Estimates from a network trained on simulations for real and hypothetical materials:

Q: What does ML-r2SCAN+U+rVV10 give for C₃H₈CoMo₂O₆ (P2₁2₁2₁)?
A: The mean-field ordering temperature is 27 K.

Q: What does ML-r2SCAN+U give for Nb₃Ni₄O₂₄PSb₄ (P2)?
A: The lowest energy among non-FM spin configurations, referenced to FM is -4 meV per magnetic atom.

Task: estimate the ML-r2SCAN+rVV10 shifted to the HSE06 gap result for C₁₁H₁₂Br₄CuN₂ (C2/c).
Answer: direct contribution to the absorption coefficient at 589 nm 0 per μm

Task: estimate the ML-r2SCAN with HSE06 band edges result for CaGe on Cd2SeTe(110) (remark: this method failed a lab check).
Answer: p-type Schottky barrier 1.5 eV